A machine-learned model estimated all of the following values to approximate the stated functional; they are not calculations or measurements. Some random noise has been added.

ML-estimated r2SCAN work of adhesion (energy per area to part the interface into relaxed surfaces, leaving the impurity where the energy is lower) for Co-ended CoSi(111) (FeSi structure) covered first with Mn at an areal density of 10.1 nm^-2 and then with Au(111) (remark: not checked against measurements): 2.78 J/m².
The ML-estimated r2SCAN+rVV10 functional places the impurity-modified work of separation for tetragonal zirconia-type ZrO2(001) covered first with Zr at 11.6 atoms per nm² and then with Ta(110) (remark: this method failed a lab check: a work of adhesion's change between two substrates) at 2.8 J/m².
ML-estimated r2SCAN relaxed work of adhesion for the NiAl(110)/rhombohedral oxyfluoride-type YOF(0001) interface with 9.1 atoms/nm² of O (remark: not checked against measurements): 0.9 J/m2.
Checked the ML-estimated r2SCAN work of separation for the Na(110)/B-ended aluminium diboride-type ZrB2(0001) interface with 6.4 atoms of Al per square nanometre (remark: not checked against measurements) and got 1.67 J/m2.
Note that the ML-estimated r2SCAN+rVV10 relaxed work of separation for In(101) on rock salt-type SrO(001) with H at a coverage of 1.23 ML trapped beneath the film (remark: this method failed a lab check: a work of adhesion's change between two substrates) is 0.5 J/m².
With ML-estimated r2SCAN+rVV10, the relaxed adhesion energy (work per area to split the interface, minimized over which surface keeps the impurity) for the CoAl(110)/WSi-ended W5Si3-type W5Si3(110) boundary decorated with P impurities at 1.0e15 cm⁻² (remark: this method has passed no lab check, and failed one on pairs that react) is 2.47 J/m2.
Evaluating the relaxed adhesion energy (work per area to split the interface, minimized over which surface keeps the impurity) for Y(0001) on rock salt-type HfC(001) with 0.44 ML of P where the two meet (remark: not checked against measurements) with ML-estimated r2SCAN gives 1.85 J/m².
Here the work of separation for Pd(001)/C-ended tungsten carbide-type WC(0001) with a sheet density of 1.1e15 S atoms per cm² between film and substrate (remark: not checked against measurements) is given by ML-estimated r2SCAN as 1.1 J/m2.
With the ML-estimated r2SCAN+rVV10 functional, the work of separation (relaxed, with the impurity staying on whichever surface gives the lower energy) for Ta(110) bonded to LiYF4(101) (scheelite structure) with 1.3e15 atoms/cm² of H in between (remark: this method failed a lab check: a work of adhesion's change between two substrates) works out to 0.4 J/m².
